Output of a DFT surrogate for possibly hypothetical materials

Q: What does ML-r2SCAN+rVV10 with HSE06 band edges give for Sc (0001) in contact with SrF2 (111)?
A: The n-type barrier height is 1.63 eV.

Q: What does ML-r2SCAN+rVV10 with HSE06 band edges give for RuAl(110) on Nb2O5(100) (B-type pentoxide structure)?
A: The n-type barrier height is 0.56 eV.

Task: estimate the ML-r2SCAN+rVV10 with HSE06 band edges result for TiN (001) in contact with SrHfO3 (001).
Answer: n-type barrier height 1.29 eV

Q: What does ML-r2SCAN+rVV10 with HSE06 band edges give for Li (110) in contact with Zr-terminated SrZrO3 (101)?
A: The n-type barrier height is 0.59 eV.

Q: What does ML-r2SCAN+rVV10 with HSE06 band edges give for Ag(001) on BeO(11−20) (wurtzite structure)?
A: The n-type barrier height is 4.81 eV.

Task: estimate the ML-r2SCAN+rVV10 with HSE06 band edges result for Be (0001) in contact with rutile-structured GeO2 (110).
Answer: n-type barrier height 0.54 eV

Task: estimate the ML-r2SCAN+rVV10 with HSE06 band edges result for In (101) in contact with AlF3 (11−20).
Answer: n-type barrier height 1.14 eV

Task: estimate the ML-r2SCAN+rVV10 with HSE06 band edges result for Ir (001) in contact with NaTaO3 (001).
Answer: n-type barrier height 0.83 eV

Task: estimate the ML-r2SCAN+rVV10 with HSE06 band edges result for Co (0001) in contact with LiF (110).
Answer: n-type barrier height 6.07 eV

Task: estimate the ML-r2SCAN+rVV10 with HSE06 band edges result for CuZn (110) in contact with GaN (11−20).
Answer: n-type barrier height 1.37 eV

Task: estimate the ML-r2SCAN+rVV10 with HSE06 band edges result for Al(111) on LiTaO3(10−10) (lithium niobate structure).
Answer: n-type barrier height 0.71 eV

Task: estimate the ML-r2SCAN+rVV10 with HSE06 band edges result for Sc(0001) on LaAlO3(10−14) (rhombohedral perovskite structure).
Answer: n-type barrier height 0.80 eV

Q: What does ML-r2SCAN+rVV10 with HSE06 band edges give for Ti(0001) on TiO2(101) (anatase structure)?
A: The n-type barrier height is 0.04 eV.

Q: What does ML-r2SCAN+rVV10 with HSE06 band edges give for Ni (111) in contact with BaO-terminated BaSnO3 (001)?
A: The n-type barrier height is -0.19 eV.

Q: What does ML-r2SCAN+rVV10 with HSE06 band edges give for Mo(110) on MgGa2O4(001) (spinel structure)?
A: The n-type barrier height is 1.12 eV.

Task: estimate the ML-r2SCAN+rVV10 with HSE06 band edges result for Au (001) in contact with LiGaO2 (010).
Answer: n-type barrier height 2.20 eV

Task: estimate the ML-r2SCAN+rVV10 with HSE06 band edges result for Au (001) in contact with Mg-terminated KMgF3 (001).
Answer: n-type barrier height 5.30 eV

Task: estimate the ML-r2SCAN+rVV10 with HSE06 band edges result for Bi (0001) in contact with NaCl (001).
Answer: n-type barrier height 3.16 eV

Q: What does ML-r2SCAN+rVV10 with HSE06 band edges give for Ir (001) in contact with Ca-terminated CaTiO3 (010)?
A: The n-type barrier height is 1.22 eV.

Q: What does ML-r2SCAN+rVV10 with HSE06 band edges give for Sb(0001) on MgWO4(010) (wolframite structure)?
A: The n-type barrier height is 1.33 eV.

Q: What does ML-r2SCAN+rVV10 with HSE06 band edges give for Rh (111) in contact with Li2O (111)?
A: The n-type barrier height is 5.14 eV.

Task: estimate the ML-r2SCAN+rVV10 with HSE06 band edges result for Sb (0001) in contact with ThO2 (110).
Answer: n-type barrier height 4.56 eV

Q: What does ML-r2SCAN+rVV10 with HSE06 band edges give for Fe(110) on KTaO3(110) (cubic perovskite structure)?
A: The n-type barrier height is -0.33 eV.

Task: estimate the ML-r2SCAN+rVV10 with HSE06 band edges result for Au (001) in contact with KCl (001).
Answer: n-type barrier height 3.51 eV